Surrogate-model predictions

[surrogate r2SCAN+rVV10] LaRh(010) [Cmcm]/Ta3N5(001) [Cmcm] (remark: this method failed a lab check: work of separation): ideal work of separation = 2.12 J/m2
[surrogate r2SCAN+rVV10] Zr3Te(110) [I-4]/CaHCl(001) [P4/nmm] (remark: this method failed a lab check: work of separation): ideal work of separation = 0.58 J/m2
[surrogate r2SCAN+rVV10] KNbO3(100) [Amm2]/BaHCl(001) [P4/nmm]: ideal work of separation = 0.18 J/m2
[surrogate r2SCAN+rVV10] I4/mcm Fe2B(001) on P63/mmc Li3P(0001) (remark: this method failed a lab check: work of separation): ideal work of separation = 1.7 J/m2
[surrogate r2SCAN+rVV10] TaN(10-10) [P-6m2]/Zn2V2O7(110) [C2/m] (remark: this method failed a lab check: work of separation): ideal work of separation = 0.82 J/m2
[surrogate r2SCAN+rVV10] LiYF4(112)–In(101) interface (remark: this method failed a lab check: a work of adhesion's change between two substrates): ideal work of separation = 0.27 J/m2
[surrogate r2SCAN+rVV10] Cmcm BaPd(010) on Im-3m Fe(100): ideal work of separation = 1.35 J/m2
[surrogate r2SCAN+rVV10] Fe(110) [Im-3m]/TaB(010) [Cmcm]: ideal work of separation = 5.84 J/m2